Predictions of a model fitted to DFT (not first-principles results):

When zinc oxide (0001̄) covered by lanthanum is calculated with ML-DFT (r2SCAN), the interface energy is -7.10 J/m².
We ran ML-r2SCAN+rVV10 on RaSi(BO₃)₂ (space group R3̄, rhombohedral) and found that its bulk modulus is 127 GPa.
We ran ML-DFT (r2SCAN) on O-terminated diamond(001) covered by ZrGa₂ and found that its interface energy is -3.83 J/m².
We ran ML-r2SCAN, quasi-harmonic to first order on Ca₃TiIn₉GePd₂ (space group P4mm, tetragonal) and found that its mean linear thermal expansion at 300 K by r2SCAN is 16.5 10⁻⁶/K.
When K2Li2SeS (space group P4mm) is calculated with ML-hybrid DFT (HSE06), the electronic permittivity is 3.58.
When the point defect Hᵢ in rubidium scandium indium oxide Rb₂Sc₂In₂O₇ (space group P3̄1m, trigonal) is calculated with ML-hybrid DFT (HSE06) (remark: further charges may be stable), the transition level above valence band (+1/0) is 3.77 eV.
We ran an ML model of the study of adsorption in HSE06+D4 (starting from r2SCAN's structures) on the (100) surface of Ge2P2S7 (space group P21/c) and found that its adsorption energy of H by HSE06+D4 is 1.16 eV.
When the beryllium aluminum carbide BeAl₂C₂ (space group I4̄, tetragonal) is calculated with ML-DFT (r2SCAN), the shear modulus is 152 GPa.